Estimates, from a fitted model

For each compound: ML-estimated a-axis length [angstroms]; ML-estimated Young's modulus E [GPa]; ML-estimated atomic volume [Å³]
CeCdPO (P4/nmm, no. 129): 4.083, 108, 19.45
Y-Ga-Fe compound Y₂Ga₈Fe (P4/mmm, no. 123): 4.329, 124, 18.02
lutetium cadmium telluride (Lu₂CdTe₄) (Fd3̄m, no. 227): 11.99, 44.3, 33.0
BaFe₂As₁.₉Sb₀.₁ (I4/mmm, no. 139): 3.987, 96, 20.6
zirconium aluminum lead nitride (Zr₂Al₀.₂Pb₀.₈N) (P6₃/mmc, no. 194): 3.875, 176, 17.33
Y-Ag-Rh compound YAg₂Rh₂ (P3̄m1, no. 164): 3.965, 126, 17.68
vanadium cobalt oxide (VCoO) (P6̄2m, no. 189): 4.817, 205, 10.32
cesium niobium germanide (CsNb₆Ge₁₁) (P6₃22, no. 182): 6.40, 180, 18.65